Rough figures, taken from calculations and perturbed at random

InGaZnO4 (P2/m), first-neighbour pair formed by Li occupying one Zn site and N substituting for O, an ordered alloy
functional: approximate HSE06
remark: Li_Zn–N_O(+4) has rearranged away from the named sites; Li_Zn–N_O(+4) may not be converged
ε(+4/+3) above the valence band maximum: 0.88 eV